Surrogate-model predictions

Co2MnGe(100)/TiW(100) [bcc (100)] stack | surrogate r2SCAN+rVV10 | work of separation: 5.1 J/m²
Tc(0001)/GaP(110) stack | surrogate r2SCAN+rVV10 (remark: this method failed a lab check: work of separation) | work of separation: 2.8 J/m²
P63/mmc BN(0001) on Fm-3m CdF2(111) | surrogate r2SCAN+rVV10 | work of separation: 0.3 J/m²
BaSnF6(11-20)/Na2Se(111) stack | surrogate r2SCAN+rVV10 | work of separation: 0.4 J/m²
TiN(001) on top of spinel-structured ZnAl2O4(001) | surrogate r2SCAN+rVV10 (remark: this method failed a lab check: a work of adhesion's change between two substrates) | work of separation: 2.4 J/m²
Mo3Al2C(110)/LaSn3(110) stack | surrogate r2SCAN+rVV10 | work of separation: 2.5 J/m²
Sb(0001)/SnNb2O6(001) stack | surrogate r2SCAN+rVV10 (remark: this method failed a lab check: work of separation) | work of separation: 0.3 J/m²
Ta2N(10-10)/Ni3Sn4(100) stack | surrogate r2SCAN+rVV10 | work of separation: 3.5 J/m²
Ni2Si(001)/Pb(100) stack | surrogate r2SCAN+rVV10 | work of separation: 1.9 J/m²
Pnma PdGe(101) on Pnma PtSi(100) | surrogate r2SCAN+rVV10 | work of separation: 2.5 J/m²
YGe(001)/ZrS(001) stack | surrogate r2SCAN+rVV10 | work of separation: 1 J/m²
Ni2In3(0001)/trigonal La2O3(0001) stack | surrogate r2SCAN+rVV10 (remark: this method failed a lab check: work of separation) | work of separation: 0.7 J/m²
MgSiN2(100)/CaMoO4(101) stack | surrogate r2SCAN+rVV10 | work of separation: 1.4 J/m²
Pt5Se4(001)/BaSnO3(110) stack | surrogate r2SCAN+rVV10 (remark: this method failed a lab check: work of separation) | work of separation: 0.8 J/m²
CuPd(110) on top of caesium chloride-structured RuSi(110) | surrogate r2SCAN+rVV10 (remark: this method has passed no lab check, and failed one on pairs that react) | work of separation: 3.7 J/m²
fcc Co(111)/Ti2O(0001) stack | surrogate r2SCAN+rVV10 | work of separation: 5.5 J/m²
Pm-3m Ca3PN(100) on P-421m BaS3(001) | surrogate r2SCAN+rVV10 | work of separation: 1.4 J/m²
RbO(001)/NaHoS2(10-14) stack | surrogate r2SCAN+rVV10 | work of separation: 0.3 J/m²
Au(111)/NiSi2(110) stack | surrogate r2SCAN+rVV10 | work of separation: 2.3 J/m²
KH(100)/LaCuO2(01-12) stack | surrogate r2SCAN+rVV10 | work of separation: 0.6 J/m²
IrO2(110)/cubic CdSe(110) stack | surrogate r2SCAN+rVV10 (remark: this method failed a lab check: work of separation) | work of separation: 1 J/m²
MgB2(0001)/CuAl2(110) stack | surrogate r2SCAN+rVV10 | work of separation: 3.8 J/m²
MgAu(110)/Cr3C(010) stack | surrogate r2SCAN+rVV10 | work of separation: 3.3 J/m²
Pt3Ge(211)/VIr3(110) stack | surrogate r2SCAN+rVV10 | work of separation: 4.6 J/m²
TiAl(101) on top of zircon-structured YVO4(100) | surrogate r2SCAN+rVV10 (remark: this method failed a lab check: a work of adhesion's change between two substrates) | work of separation: 1.6 J/m²
P-43n Ag3PO4(100) on Pa-3 RuSe2(100) | surrogate r2SCAN+rVV10 | work of separation: 1.3 J/m²
Pmmn Cu3Al(100) on P-31m CaSb2O6(10-11) | surrogate r2SCAN+rVV10 (remark: this method failed a lab check: work of separation) | work of separation: 1.8 J/m²
NbAu2(10-10)/TaAs(001) stack | surrogate r2SCAN+rVV10 | work of separation: 4.9 J/m²
InP(111)B/SrCaGe(001) stack | surrogate r2SCAN+rVV10 | work of separation: 1.6 J/m²
hexagonal Co(0001)/AuSn4(001) stack | surrogate r2SCAN+rVV10 | work of separation: 2.5 J/m²
Pb(111) on top of Ti-terminated 312 MAX-structured Ti3AlC2(0001) | surrogate r2SCAN+rVV10 (remark: this method has passed no lab check, and failed one on pairs that react) | work of separation: 2.7 J/m²
Pt3Sn(111) on top of TiO2(001) (anatase type) | surrogate r2SCAN+rVV10 (remark: this method failed a lab check: a work of adhesion's change between two substrates) | work of separation: 0.9 J/m²